Calculated results with some random noise added

formula & symmetry & case & functional & remark & binding energy for Ca_Hf(0) + Ti_Hf(+1) → Ca_Hf–Ti_Hf(+1) [eV] \\
\hline
monoclinic HfO2 & P21/c & Ca_Hf-Ti_Hf pair & approximate HSE06 & the host may rearrange around Ca_Hf–Ti_Hf(+1); the host may rearrange around Ca_Hf(0) & 0.43 \\